Q: What does ML-r²SCAN+U give for trigonal SnNiSeO6 (P-31c, No. 163)?
A: The electron effective mass is 0.3 electron masses.

Task: estimate the ML-r²SCAN+U result for monoclinic Fe2In2Br5Cl5 (P2/c, No. 13).
Answer: estimated band gap 2.5 eV

Task: estimate the ML-r2SCAN meta-GGA result for a Ta3In/amorphous zirconia gate stack (remark: a learned potential made the glass; this method failed a lab check).
Answer: effective work function 4.0 eV

Task: estimate the ML-r²SCAN+rVV10 result for the (32-51) surface of Cd3ZnBr8 (R-3m).
Answer: surface energy 0.3 J/m²

Q: What does ML-r2SCAN meta-GGA give for monoclinic PbB2O4 (P2/c, No. 13)?
A: The shear modulus is 30 GPa.

Q: What does ML-r²SCAN+U give for monoclinic Co2Fe2YLa3O12 (Cm, No. 8)?
A: The estimated band gap is 1.3 eV.

Q: What does ML-r2SCAN meta-GGA give for orthorhombic Al2Ti2Ca5N8(110) (Pca2_1, No. 29)?
A: The ionization energy is 3.1 eV.

Q: What does ML-HSE06 hybrid DFT give for orthorhombic Mg3Au2Se4 (Pna2_1, No. 33)?
A: The estimated band gap is 1.9 eV.

Task: estimate the ML-r²SCAN+rVV10 result for monoclinic MoBiTe (P2_1/c, No. 14).
Answer: static dielectric constant 30

Q: What does ML-r²SCAN+rVV10 give for single-layer germanium monosulfide on a zirconium carbide (100) electrode?
A: The unrelaxed work of separation is 1.0 J/m².

Q: What does ML-r2SCAN meta-GGA give for NpZn3 (Pm-3m)?
A: The plasma frequency is 3.8 eV.

Q: What does ML-r2SCAN meta-GGA give for a neutral vacant Mn site in hexagonal Mn4Sb3Te (P-6m2, No. 187) (Mn-rich growth conditions)?
A: The formation energy is 0.3 eV.

Q: What does ML-r2SCAN meta-GGA give for a HfGa3/aluminum nitride (000-1) Schottky contact?
A: The interface energy is 1.8 J/m².

Task: estimate the ML-r²SCAN with HSE06's shift result for amorphous Se27As20S43Te10 (remark: a learned potential made the glass; this method failed a lab check).
Answer: estimated Tauc gap 1.5 eV

Task: estimate the ML-r²SCAN with HSE06 band edges result for In on Mg's site in MgGeO3 (R-3) (remark: further charges may be stable).
Answer: transition level above valence band (+1/0) 5.4 eV

Q: What does ML-r²SCAN+rVV10, averaged at 300 K give for CClF3 (Cmc21)?
A: The mean hole mass is 10 mₑ.

Task: estimate the ML-r²SCAN+rVV10 result for amorphous Y86Zr14 oxynitride with 82% N (remark: a learned potential made the glass).
Answer: formation energy -2.1 eV/atom

Q: What does ML-r2SCAN meta-GGA give for a neutral vacant Ga site in cubic Ga16Pt7Ti6 (Fm-3m, No. 225) (Ga-rich growth conditions)?
A: The formation energy is 0.4 eV.

Task: estimate the ML-HSE06 + spin-orbit coupling result for the interface of InGaAs (12.5% In) with InGaP (31.25% In) on In0.1875Al0.8125As(001) (remark: this method failed a lab check).
Answer: electron barrier from the first layer into the second 0.4 eV

Task: estimate the ML-r²SCAN+U result for orthorhombic Mn2NdO5 (Pbam, No. 55) (remark: without LO-TO splitting).
Answer: highest zone-center phonon 697 cm⁻¹

Q: What does ML-r2SCAN meta-GGA give for cubic Pd3Sn2Cu3Al4Y3 (F-43m, No. 216)?
A: The plasma frequency is 3.1 eV.

Q: What does ML-r2SCAN meta-GGA give for amorphous Y59Sr24W17 oxide (remark: a learned potential made the glass)?
A: The static dielectric constant is 16.

Q: What does ML-r2SCAN meta-GGA give for Ba2Au2Sn (Immm)?
A: The plasma frequency is 2.7 eV.

Task: estimate the ML-r2SCAN meta-GGA result for trigonal Ga2BaSi2 (P-3m1, No. 164).
Answer: formation energy -0.3 eV per atom